Surrogate-model predictions

With surrogate HSE06, we obtain for an extra H atom between lattice sites in the first coordination shell of interstitial Li in wurtzite GaN a reaction energy gain for H_i(+1) + Li_i(+1) → H_i–Li_i(+2) of -0.23 eV.

With ML-predicted HSE06, we obtain for the first-neighbour pair formed by substitutional C on the O site and the Lu-on-Ga substitution in β-Ga2O3 a neutral-state association energy of -0.68 eV.

With surrogate HSE06, we obtain for substitutional B on the Si sublattice paired with a Lu_C substitution in 4H-SiC in P63mc a binding energy with pair and constituents neutral of 3.54 eV.

With ML-HSE06, we obtain for a complex of a phosphorus atom occupying a nitrogen site and a hydrogen interstitial in h-BN in P63/mmc an energy released by the reaction P_N(0) + H_i(-1) → P_N–H_i(-1) of 0.82 eV.

With ML-HSE06, we obtain for Lu on Si's site next to Se on O's site in α-quartz SiO2 (remark: shallow levels aren't counted) a transition level below conduction band (+2/+1) of 6.52 eV.

Calculations on a complex of F at a site normally held by O and substitutional Na on the Hf site at nearest-neighbour separation in HfSiO4 in I41/amd with surrogate HSE06 yield a binding energy (positive if they attract) (F_O(+1) + Na_Hf(+1) → F_O–Na_Hf(+2)) of 0.4 eV.

Calculations on H atom at an interstitial site in the +1 charge state in zinc-blende ZnTe with ML-estimated r2SCAN yield a hopping barrier for long-range diffusion of 0.51 eV.

Calculations on As at a C site paired with Au replacing a C atom in diamond (C) with ML-predicted HSE06 yield a binding energy (attraction positive) for As_C(+1) + Au_C(-1) → As_C–Au_C(0) of 2.85 eV.

Calculations on C at an O site next to interstitial O in hexagonal La2O3 in P-3m1 with ML-HSE06 yield a binding energy of the +4 complex of 3.69 eV.

Calculations on a Si atom occupying an O site paired with a Cr_i interstitial in bixbyite In2O3 in Ia-3 with ML-HSE06 (remark: shallow levels aren't counted) yield a E(+2/+1) − E_VBM of 1.91 eV.

Calculations on P at a site normally held by Zn paired with substitutional Al on the Zn site at nearest-neighbour distance in zinc-blende ZnS in F-43m with ML-estimated HSE06 (remark: shallow levels aren't counted) yield a E(+2/0) − E_VBM of 1.86 eV.

With surrogate HSE06, we obtain for W_int in charge state +4 in bixbyite Y2O3 a migration barrier of 2.25 eV.

Calculations on the Li-on-Ge substitution immediately neighbouring B substituting for Ge in germanium with ML-predicted HSE06 yield a neutral binding energy of 0.23 eV.

Calculations on the P_N substitutional defect paired with a vacancy left by a missing N atom at nearest-neighbour distance in 2H-AlN with estimated HSE06 yield a complex binding energy for total charge +1 of 0.39 eV.

With ML-predicted HSE06, we obtain for a single Ti atom replacing Al immediately neighbouring the As vacancy in zinc-blende AlAs a pair binding energy for a Fermi level at the valence band's top of -0.37 eV.

With estimated HSE06, we obtain for the nearest-neighbour pair of an interstitial Li atom and B substituting for Zn in wurtzite ZnO a binding energy (attraction positive) for B_Zn(+1) + Li_i(+1) → B_Zn–Li_i(+2) of -0.22 eV.

With surrogate HSE06, we obtain for a nearest-neighbor pair of phosphorus in place of one zirconium atom and niobium in place of one zirconium atom in monoclinic ZrO2 a binding energy (positive if they attract) (between neutral defects) of 0.4 eV.

Calculations on the Ni_Ga-Sn_Ga pair in zinc-blende GaAs in F-43m with ML-estimated HSE06 yield a binding energy (positive if they attract) (Fermi level at the valence band's top) of 0.06 eV.

With surrogate HSE06, we obtain for S at an O site paired with a Fe interstitial in bixbyite Sc2O3 a binding energy with pair and constituents neutral of 0.38 eV.

Calculations on aluminum on the silicon site next to substitutional rhenium on the silicon sublattice in β-Si3N4 with ML-predicted HSE06 yield an energy released by the reaction Al_Si(-1) + Re_Si(+1) → Al_Si–Re_Si(0) of 0.64 eV.

Calculations on the +2 state of Ta in interstitial configuration in rhombohedral YOF with ML-r2SCAN yield a hopping barrier for long-range diffusion of 1.77 eV.

Calculations on the Cd_Si-Cu_Zr complex in ZrSiO4 in I41/amd with ML-HSE06 yield an energy released by the reaction Cd_Si(-2) + Cu_Zr(-1) → Cd_Si–Cu_Zr(-3) of 0.25 eV.

Calculations on a single Ag atom replacing Ga adjacent to Hf on the In sublattice in InGaZnO4 in P2/m (an ordered alloy) with surrogate HSE06 (remark: shallow levels aren't counted) yield a 0/-1 level, VBM-referenced of 1.21 eV.

Calculations on the 1NN complex of the Mn_i defect with Si occupying one Ca site in fluorite CaF2 with estimated HSE06 (remark: shallow levels aren't counted) yield a position of the +2/+1 level above the VBM of 6.05 eV.